Properties predicted by machine learning for real and hypothetical materials (not calculations)

ML-r²SCAN+U+rVV10 run on BaMo(BO3)2 (P-1), at 300 K finished: lattice thermal conductivity along the c axis = 1.73 W/m·K
ML-r²SCAN+rVV10 run on Ge2TeS (#160), evaluated at temperature T = 300 K finished: lattice thermal conductivity along the c axis = 0.90 W/m·K